Crystal, Space group, Method, CIE 1976 lightness
Sr2Au4ZnGa3, R3, ML-DFT-r2SCAN, 86.4
PtCu4Au, I41/amd, ML-DFT-r2SCAN, 83.4
Sc6Al2SbTe3, C2/m, ML-DFT-r2SCAN, 69.5
ZrTa2C2, Immm, ML-DFT-r2SCAN, 74.1
Pd5Sc5Mo2, Cm, ML-DFT-r2SCAN, 77.9
Ti8Te3Ta, P4/mmm, ML-DFT-r2SCAN, 77.2
Y2HfZn6, P4/mmm, ML-DFT-r2SCAN, 78.3
Ba2RhPd, Pmma, ML-DFT-r2SCAN, 72.8
Y19Cu12Pt26, I4/mmm, ML-DFT-r2SCAN, 77.3
ScAg2Si2, I4/mmm, ML-DFT-r2SCAN, 75.2
TiPdAuMg, F-43m, ML-DFT-r2SCAN, 72.7
Np5Ag3, Immm, ML-DFT-r2SCAN, 81.1
NbPd4Pt4, I4/mmm, ML-DFT-r2SCAN, 84.5
Ta2Ti6AgW2Se4, P4/mmm, ML-DFT-r2SCAN, 76.3
Ta2Cr2GeTe12, Cmcm, ML-r²SCAN+rVV10, 70.2
ScY7, Fm-3m, ML-DFT-r2SCAN, 77.2